Compound; Functional; Ideal work of separation (unrelaxed) [J/m^2]
monolayer GaTe on RuO2(110); ML-r²SCAN+rVV10; 0.40
monolayer ZrS3 on HfSiS; ML-r²SCAN+rVV10; 0.31
Pb(110)–1L-GaS interface; ML-r²SCAN+rVV10; 0.28
Ga(010)–1L-GeSe interface; ML-r²SCAN+rVV10; 1.20
Pd(111)–1L-MoS₂ interface; ML-r²SCAN+rVV10; 1.46
HfN(100)–1L-MoSe₂ interface; ML-r²SCAN+rVV10; 1.35
TaC(100)–1L-SnO interface; ML-r²SCAN+rVV10; 0.74
TiS₂–1L-WS₂ interface; ML-r²SCAN+rVV10; 0.28